ML estimates for materials that may not exist (not calculations).

When a largely disordered LaSr gate on a-Al₂O₃, with 4.5 interfacial O atoms per nm² is calculated with ML-r2SCAN (remark: a learned potential made the glass), the unrelaxed work of separation is 3.1 J/m².
We ran ML-r2SCAN on FeZn on amorphous ZrO2 (remark: a learned potential made the glass) and found that its unrelaxed work of separation is 1.0 J/m².
We ran ML-r2SCAN on a crystalline TiAlN₂ gate on a-Al₂O₃, with 4.5 interfacial O atoms per nm² (remark: a learned potential made the glass) and found that its unrelaxed work of separation is 4.7 J/m².
We ran ML-r2SCAN on a Nb₃Cd gate on a-Al₂O₃, with 7 interfacial O atoms per nm² (remark: a learned potential made the glass) and found that its unrelaxed work of separation is 2.1 J/m².
We ran ML-r2SCAN on a crystalline Ni₃Ir gate on a-HfO₂, with 7 interfacial O atoms per nm² (remark: a learned potential made the glass) and found that its unrelaxed work of separation is 2.0 J/m².
We ran ML-r2SCAN on a crystalline Ir₃Hf gate on a-HfO₂ (remark: a learned potential made the glass) and found that its unrelaxed work of separation is 3.3 J/m².
When crystalline CdTi on amorphous Al2O3 is calculated with ML-r2SCAN (remark: a learned potential made the glass), the unrelaxed work of separation is 2.3 J/m².
We ran ML-r2SCAN on a Tl₃Co gate on a-SiO₂ (remark: a learned potential made the glass) and found that its unrelaxed work of separation is 0.1 J/m².
When a crystalline Ta₃V gate on a-Al₂O₃ is calculated with ML-r2SCAN (remark: a learned potential made the glass), the unrelaxed work of separation is 3.4 J/m².
When a crystalline WSc gate on a-Al₂O₃ is calculated with ML-r2SCAN (remark: a learned potential made the glass), the unrelaxed work of separation is 4.3 J/m².
When an Y₃Mo gate on a-Al₂O₃ is calculated with ML-r2SCAN (remark: a learned potential made the glass), the unrelaxed work of separation is 3.6 J/m².
When a Ta₃In gate on a-Al₂O₃ is calculated with ML-r2SCAN (remark: a learned potential made the glass), the unrelaxed work of separation is 1.2 J/m².
We ran ML-r2SCAN on a Ni₃Rh gate on a-ZrO₂, with 2 interfacial O atoms per nm² (remark: a learned potential made the glass) and found that its unrelaxed work of separation is 2.3 J/m².
We ran ML-r2SCAN on a crystalline IrMo gate on a-HfO₂, with 7 interfacial O atoms per nm² (remark: a learned potential made the glass) and found that its unrelaxed work of separation is 2.7 J/m².
When largely disordered YV on amorphous HfO2 is calculated with ML-r2SCAN (remark: a learned potential made the glass), the unrelaxed work of separation is 4.1 J/m².
When a crystalline ReTi gate on a-HfO₂ is calculated with ML-r2SCAN (remark: a learned potential made the glass), the unrelaxed work of separation is 3.9 J/m².
When a BaHf gate on a-HfO₂, with 2 interfacial O atoms per nm² is calculated with ML-r2SCAN (remark: a learned potential made the glass), the unrelaxed work of separation is 2.7 J/m².
When a Sc₃Mn gate on a-HfO₂ is calculated with ML-r2SCAN (remark: a learned potential made the glass), the unrelaxed work of separation is 4.0 J/m².
We ran ML-r2SCAN on a Sr₃Au gate on a-ZrO₂, with 4.5 interfacial O atoms per nm² (remark: a learned potential made the glass) and found that its unrelaxed work of separation is 3.1 J/m².
We ran ML-r2SCAN on a MoHf gate on a-HfO₂ (remark: a learned potential made the glass) and found that its unrelaxed work of separation is 3.6 J/m².
We ran ML-r2SCAN on LaAu on amorphous SiO2 (remark: a learned potential made the glass) and found that its unrelaxed work of separation is 2.1 J/m².
When ZrCu on amorphous SiO2 is calculated with ML-r2SCAN (remark: a learned potential made the glass), the unrelaxed work of separation is 2.1 J/m².
We ran ML-r2SCAN on a Mo₃Ni gate on a-HfSiO₄ (remark: a learned potential made the glass) and found that its unrelaxed work of separation is 1.6 J/m².
When a crystalline Hf₃MnN₄ gate on a-Al₂O₃, with 4.5 interfacial O atoms per nm² is calculated with ML-r2SCAN (remark: a learned potential made the glass), the unrelaxed work of separation is 4.5 J/m².